Task: estimate the ML-r2SCAN result for MgO24P6Ti4 in R-3.
Answer: mean energy of the longitudinal polar phonons 92 meV

Task: estimate the ML-r2SCAN result for RhS3Sc in Pnma.
Answer: mean energy of the longitudinal polar phonons 32 meV